According to ML-r²SCAN, Hf₉Ti₃Si₈Ge₄ [#139] has a plasma energy of 2.84 eV.
At the ML-r2SCAN+rVV10 level, amorphous Hf₀.₅₂Zr₀.₄₈O₁.₆₃N₀.₂₄ (remark: a learned potential made the glass) shows a mass density (ρ) of 7.70 g cm⁻³.
According to ML-r2SCAN+rVV10 with HSE06 band edges, P-3m1 PtSe2(0001) on C2/c Nb2O5(100) (remark: this method failed a lab check) has a Schottky barrier to the conduction band of 0.50 eV.
According to ML-r2SCAN+rVV10 with HSE06 band edges, a Ti (0001)/orthorhombic perovskite-structured CaZrO₃ (001) stack has a Schottky barrier to the conduction band of 0.79 eV.
At the ML-r2SCAN with hybrid band edges level, Hf₀.₈Si₀.₂O₂ on ML MoTe₂ (remark: a learned potential made the glass; this method failed a lab check) shows a CBO (Hf₀.₈Si₀.₂O₂ relative to MoTe₂) of 1.77 eV.
According to ML-r²SCAN, the (131) surface of Gd3Ir2Sc [C2/c] has a surface energy γ of 1.09 J/m².
According to ML-r2SCAN+rVV10 with HSE06 band edges, R-3 MgPSe3(0001) on P42/mnm SnO2(110) has a valence band lineup (MgPSe₃ measured from SnO₂) of 2.21 eV.
At the ML model of an optimally tuned hybrid with spin-orbit coupling level, YLuO₃ [#62] shows a predicted energy gap of 7.03 eV.
According to ML-HSE06+SOC, the InAlAs (In content 81.25%)/InAlP (In content 75%) interface, strained to In₀.₇₅Al₀.₂₅As (001) (remark: this method failed a lab check) has a conduction band lineup (In₀.₇₅Al₀.₂₅P measured from In₀.₈₁₂₅Al₀.₁₈₇₅As) of 0.53 eV.
According to ML-r2SCAN+U, NiZrTeO₆ [#163] has a bulk modulus B of 137 GPa.
At the ML-r2SCAN+rVV10 level, amorphous Te₄₁Se₃₉Ge₁₄As₆ (remark: a learned potential made the glass) shows a mass density (ρ) of 4.90 g cm⁻³.
At the ML-r2SCAN+rVV10 level, Na2RbOCl [Cmmm] shows a predicted energy gap of 1.92 eV.